Compound & Symmetry & Case & Functional & Remark & Result \\
\hline
Si$_5$H$_{11}$ & P2$_1$/c, No. 14 & - & ML-r2SCAN+rVV10 & - & electron effective mass 1.26 m0 \\
K$_3$TlSnS$_4$ & P-43n, No. 218 & - & ML-r2SCAN+rVV10 & without LO-TO splitting & highest optical phonon frequency at Γ 341 cm-1 \\
amorphous La45Ge29Ta26 oxide & - & - & an ML model of a learned potential & - & density 5.98 g/cm^3 \\
KTaO$_3$/BaZr$_{0.5}$Ti$_{0.5}$O$_3$ heterojunction, strained to LaScO$_3$ (001) & - & - & an ML model of a dielectric-dependent hybrid+SOC & this method failed a lab check & CBM of BaZr$_{0.5}$Ti$_{0.5}$O$_3$ relative to KTaO$_3$ 0.42 eV \\
SrSO4 & Pnma & Br on O's site & ML-r2SCAN with HSE06 band edges & further charges may be stable & (0/−) thermodynamic transition level above the valence band edge 3.90 eV \\
amorphous Ge–Te–Se (12 at.% Ge, 25 at.% Te and 63 at.% Se) & - & - & ML-HSE06 & a learned potential made the glass & estimated band gap E$_g$ excluding band-tail states 1.85 eV \\
C$_{14}$H$_{15}$NOS & Pc, No. 7 & - & ML-r2SCAN+rVV10 & - & incompressibility 11.4 GPa \\
Pd$_2$SbTeS$_4$ & C2/c, No. 15 & - & ML-r2SCAN & - & ω$_p$ 2.44 eV \\